## BaGaSbO in C2221
ML-HSE results
high-frequency dielectric constant: 8

## Zr2NbHC2 in P2221
ML-r²SCAN results
electron-phonon resistivity at 300 K: 33 micro-ohm cm

## Cmcm YGe3(010) on Pnma Ca2Sn(100)
ML-r2SCAN+rVV10 with HSE06 band edges results
remark: this method failed a lab check
Schottky barrier to the conduction band: 0.4 eV

## HfO2 in P21/c, Co on O's site
ML-HSE results
remark: further charges may be stable
trap level Et − Ev (0/-): 4.2 eV